Estimates for ideal, clean interfaces

Compound  Theory  Remark  Work of separation [J/m²]
SrSn(010)/MnO2(101)  surrogate r2SCAN+rVV10  this method failed a lab check: work of separation  2
R-3m GeSb2Te4(0001) on P-3m1 Hf2N2S(0001)  surrogate r2SCAN+rVV10  -  0.3
CsCl(110)/CaS(100)  surrogate r2SCAN+rVV10  -  0.4
Zr2Ni(110)/Rh(111)  surrogate r2SCAN+rVV10  -  5.5
GaSb(100)/Cu2CdSiTe4(001)  surrogate r2SCAN+rVV10  -  1.2
Ba2ZnN2(001)/CsBr(110)  surrogate r2SCAN+rVV10  -  0.4
SrPd2(110)/Mg(0001)  surrogate r2SCAN+rVV10  -  2.3
ScSe(100)/Ta2N(0001)  surrogate r2SCAN+rVV10  -  2.4
TaN(10-10) [P-62m]/CuAlS2(101)  surrogate r2SCAN+rVV10  this method failed a lab check: work of separation  2.2
Fm-3m Rh(110) on Pmmn TaNi3(100)  surrogate r2SCAN+rVV10  -  4.9
P63/mmc AuSn(10-10) on Fm-3m BaS(100)  surrogate r2SCAN+rVV10  this method failed a lab check: work of separation  0.7
VTc(111)/TaB(111)  surrogate r2SCAN+rVV10  -  5.2